Estimates, from a fitted model

For each compound: ML-estimated direct gap [eV]; ML-estimated high-frequency dielectric constant; ML-estimated characteristic Debye temperature [K]; ML-estimated band gap [eV]; ML-estimated highest optical phonon frequency [meV]
CrCu3O4: 1.59, 7.5, 390, 1.4, 87.7
Al1.02In1.96Ga1.02N0.4P3.6: 1.98, 9, 360, 1.9, 64.8
Sn2In2Ba3O10: 3.33, 4.1, 460, 3.1, 87.8
TbMnBr3: 2.95, 4.0, 160, 2.9, 28.6
Ga2YbO4: 3.02, 3.7, 470, 3.6, 92.8
GeS0.68Se0.32: 1.44, 12, 250, 1.4, 37.9
Cs3InAs2: 1.46, 6.3, 120, 1.1, 25.5
Sr0.25Ba0.75As: 1.10, 7.9, 210, 0.69, 27.0
MoCu2YO6 (P2_1/c, monoclinic): 2.12, 4.4, 350, 2.1, 109
TbSeBr: 3.11, 4.8, 180, 2.8, 26.3
TlO: 1.39, 7.2, 160, 1.4, 55.1
Ge0.12Sr0.88S: 3.49, 4.7, 310, 3.2, 34.0
CdCu2SiSe4: 2.09, 7.2, 240, 1.9, 52.2
SrSbF7: 7.60, 1.9, 280, 6.2, 81.0
Bi0.18Sn0.82S: 1.03, 13, 200, 0.9, 34.2
SrSbO3: 3.06, 4.7, 410, 2.5, 85.8
Mo0.82Nb0.001S2.179: 1.26, 10, 290, 1.3, 66.8
GeS0.2Se0.8: 1.26, 13, 230, 1.2, 34.4
Cd7Se5S2: 1.99, 5.9, 190, 1.9, 33.5
AgGeH3SiNF3: 5.00, 2.9, 220, 4.0, 265
Ni2Eu3S5: 1.11, 9, 270, 0.9, 38.5
Ge3P3Rh: 1.43, 17, 450, 1.2, 49.5
CoGe3P3 (P2_1, monoclinic): 1.06, 19, 460, 0.9, 49.6
InO: 2.27, 5.4, 270, 1.7, 62.6
MoRe0.01Se1.99: 1.45, 14, 250, 1.4, 43.8
In4Al3Sb7: 1.24, 12, 240, 1.0, 39.6
Gd2Y2In2O9: 4.74, 3.9, 420, 4.3, 79.5
Ta4K2O11: 4.48, 4.0, 380, 3.9, 120
AuBrS: 2.08, 6.4, 120, 1.9, 51.7
Ge3P3Ir: 1.61, 16, 430, 1.3, 51.0
Ba1.92Sr0.08CaSO6: 5.81, 3.4, 430, 5.3, 121
HfBa5S7: 2.93, 5.0, 230, 2.6, 41.3